Estimated by a model fitted to DFT

| Crystal | Functional | Remark | Ideal work of separation [J m⁻²] |
|---|---|---|---|
| LuPd(110)/Ti5Si4(101) junction | ML-estimated r²SCAN+rVV10 | - | 2.93 |
| Fm-3m ZrB12(110) on F-43m CdSe(110) | ML-estimated r²SCAN+rVV10 | this method failed a lab check: work of separation | 1.39 |
| CaMoO4(001) covered by Rh(001) | ML-estimated r²SCAN+rVV10 | this method failed a lab check: a work of adhesion's change between two substrates | 1.18 |
| P63/mmc Zr(10-10) on P42/mnm MgH2(110) | ML-estimated r²SCAN+rVV10 | this method failed a lab check: work of separation | 2.27 |
| Nb5N6(0001)/BiI3(0001) junction | ML-estimated r²SCAN+rVV10 | this method failed a lab check: work of separation | 1.35 |
| Ca2PI(0001)/Th2N2Te(102) junction | ML-estimated r²SCAN+rVV10 | - | 0.29 |
| BaCu4S3(010)/BaO(100) junction | ML-estimated r²SCAN+rVV10 | - | 0.75 |
| Ni2Si(101)/GaSb(111)A junction | ML-estimated r²SCAN+rVV10 | this method failed a lab check: work of separation | 1.88 |